Predictions of a model fitted to DFT

layered perovskite Ca2Nb2O7 in P21, #4 / ML-DFT-r2SCAN / bulk modulus B 123 GPa
tetragonal BaMgPt2In in I-4m2, #119 / ML-DFT-r2SCAN / bulk modulus B 77 GPa